# Estimates from a network trained on simulations for materials that may not exist

Formula & Space group & Case & Functional & Remark & Result \\
\hline
ScPSe$_{3}$S & P$\bar{1}$, No. 2 & hydrogen at an interstitial site, in the growth environment that most promotes this defect & ML-r2SCAN+rVV10 with HSE06 band edges & further charges may be stable & E$_{form}$ (E$_{F}$ at midgap) 1.22 eV \\
CdKBr$_{3}$ & P6$_{3}$/mmc, No. 194 & bromine vacancy, in the growth environment that most promotes this defect & ML-r2SCAN+rVV10 with HSE06 band edges & further charges may be stable & E$_{form}$ (E$_{F}$ at midgap) 0.57 eV \\
ordered CaSe$_{0.5}$S$_{0.5}$ & R3m, No. 160 & antisite selenium on the sulfur sublattice, in the growth environment that most promotes this defect & ML-r2SCAN with HSE06 band edges & further charges may be stable & E$_{form}$ (E$_{F}$ at midgap) 0.01 eV \\
Ga4TiO8 & C2/m & Pd on Ga's site, in the growth that favours it most & ML-r2SCAN with HSE06 band edges & further charges may be stable & E$_{form}$ (E$_{F}$ at midgap) 0.71 eV \\
Ca4GeN4 & P21/c & interstitial Co & an ML model of the study of a defect (r2SCAN, against HSE06's band edges) & further charges may be stable & defect formation enthalpy at mid-gap E$_{F}$ under the growth conditions most favourable to the defect 1.92 eV \\
HgBaSe$_{2}$ & Pmc2$_{1}$, No. 26 & mercury-site lanthanum, in the growth environment that most promotes this defect & ML-r2SCAN+rVV10 with HSE06 band edges & further charges may be stable & E$_{form}$ (E$_{F}$ at midgap) 0.93 eV \\
MgTe$_{2}$ (magnesium ditelluride) & Pa$\bar{3}$, No. 205 & hydrogen at an interstitial site, in the growth environment that most promotes this defect & ML-r2SCAN+rVV10 with HSE06 band edges & further charges may be stable & E$_{form}$ (E$_{F}$ at midgap) 1.81 eV \\
NiWO$_{4}$ (nickel tungstate) & P2/c, No. 13 & hydrogen at an interstitial site, in the growth environment that most promotes this defect & ML-r2SCAN with HSE06 band edges & further charges may be stable & E$_{form}$ (E$_{F}$ at midgap) 0.08 eV \\
Zn$_{3}$Si$_{2}$Te$_{3}$As$_{4}$P$_{12}$ & P$\bar{1}$, No. 2 & tellurium-site bismuth, in the growth environment that most promotes this defect & ML-r2SCAN with HSE06 band edges & further charges may be stable & E$_{form}$ (E$_{F}$ at midgap) 1.02 eV \\
Al$_{2}$Te$_{2}$S & C222$_{1}$, No. 20 & aluminum-site tungsten & an ML model of the study of a defect (r2SCAN+rVV10, against HSE06's band edges, with one trapped carrier's self-interaction removed) & further charges may be stable & defect formation enthalpy at mid-gap E$_{F}$ under the growth conditions most favourable to the defect 2.87 eV \\
sulvanite-type copper tantalum telluride & - & hydrogen at an interstitial site & an ML model of the study of a defect (r2SCAN+rVV10, against HSE06's band edges) & further charges may be stable & defect formation enthalpy at mid-gap E$_{F}$ under the growth conditions most favourable to the defect 1.79 eV \\
Zn$_{2}$CdMgTe$_{4}$ & I$\bar{4}$2m, No. 121 & zinc-site lithium, in the growth environment that most promotes this defect & ML-r2SCAN+rVV10 with HSE06 band edges & further charges may be stable & E$_{form}$ (E$_{F}$ at midgap) -0.02 eV \\